Estimated by a model fitted to DFT

When Zn on the C site paired with a C vacancy with charge -4 in SiC (F-43m) (3C) is calculated with ML-r2SCAN, the long-range migration barrier is 4.32 eV.
We ran ML-HSE06 on Li on Al's site next to Sb on Al's site in wurtzite AlN and found that its binding energy when E_F lies at the conduction band's bottom is 0 eV.
When B replacing an Al atom paired with substitutional Cl on the O sublattice in θ-Al2O3 is calculated with estimated HSE06 (remark: shallow levels aren't counted), the thermodynamic charge transition level (+1/-1) from the valence band is 6.09 eV.
When mobile interstitial Zn in the +2 charge state in ZrSiO4 (I41/amd) (zircon-type) is calculated with ML-estimated HSE06, the long-range migration barrier is 0.09 eV.
When a single W atom replacing Ga directly beside Fe at a site normally held by Ga in zinc-blende GaAs is calculated with ML-predicted HSE06 (remark: shallow levels aren't counted), the thermodynamic 0/-1 level above the valence band is 1.24 eV.
We ran surrogate r2SCAN on S on the As site paired with a As vacancy with charge 0 in AlAs (zinc-blende) and found that its diffusion barrier is 2.56 eV.
When substitutional Li on the Si site paired with K at an interstitial site at nearest-neighbour distance in α-quartz SiO2 (P3221) is calculated with ML-HSE06 (remark: shallow levels aren't counted), the +1/0 charge-state transition energy above the VBM is 1.19 eV.
When the +2 state of the Cr interstitial in zinc-blende InP is calculated with ML-predicted r2SCAN, the migration barrier is 0.96 eV.
When yttrium on the hafnium site beside calcium in place of one hafnium atom in HfO2 (Pca21) is calculated with surrogate HSE06 (remark: shallow levels aren't counted), the E(+1/0) − E_VBM is 0.6 eV.
When an empty O lattice site next to substitutional Be on the In site in bixbyite In2O3 (Ia-3) is calculated with estimated HSE06, the stabilization energy of the pair in Be_In(-1) + v_O(+2) → Be_In–v_O(+1) is 1.74 eV.
When a complex of Ti occupying one W site and one Ti atom in place of a host W atom at nearest-neighbour separation in 2H-WSe2 (P63/mmc) is calculated with estimated HSE06 (remark: shallow levels aren't counted), the E(-2/-3) − E_VBM is 1.29 eV.
When yttrium at a zirconium site beside indium in place of one zirconium atom in monoclinic ZrO2 (P21/c) is calculated with ML-estimated HSE06, the binding energy (positive if they attract) (In_Zr(-1) + Y_Zr(-1) → In_Zr–Y_Zr(-2)) is -0.12 eV.